tetragonal CuNbSi (111) surface (No. 129) by ML-r2SCAN -> E_ads of H2O (r2SCAN) -0.83 eV